# Properties predicted by machine learning for known or invented materials

P63/mmc Na3P(0001) on Pnnm Bi2O2S(110) was studied in ML-r2SCAN+rVV10 with HSE06 band edges, where its valence-band edge of Na3P above that of Bi2O2S equals 1.1 eV. Within ML-r2SCAN+rVV10 with HSE06 band edges, SnSe (010) [Cmcm]/SiO2 (001) [I-42d] is found to have a valence-band edge of SnSe above that of SiO2 of 4.4 eV. Within ML-r2SCAN+rVV10 with HSE06 band edges, c-BN (110)/LiBr (100) is found to have a valence-band edge of BN above that of LiBr of -0.9 eV. LiBr (100)/Pb2ZrTiO6 (110) [perovskite (100)] was studied in ML-r2SCAN+rVV10 with HSE06 band edges, where its valence-band edge of LiBr above that of Pb2ZrTiO6 equals 0.0 eV. Within ML-r2SCAN+rVV10 with HSE06 band edges, CdCl2 (0001)/InP (100) is found to have a valence-band edge of CdCl2 above that of InP of -3.9 eV. NaHoS2 (10-14)/GaAs (100), fit 2 was studied in ML-r2SCAN+rVV10 with HSE06 band edges (remark: 4f levels left out), where its valence-band edge of NaHoS2 above that of GaAs equals -2.1 eV. Within ML-r2SCAN+rVV10 with HSE06 band edges, Fddd Sc2Te3(001) on Ima2 Ca2Al2O5(010) is found to have a valence-band edge of Sc2Te3 above that of Ca2Al2O5 of 3.1 eV. Within ML-r2SCAN+rVV10 with HSE06 band edges, HfS2 (0001)/ZnSb2O6 (100) is found to have a valence-band edge of HfS2 above that of ZnSb2O6 of 2.4 eV.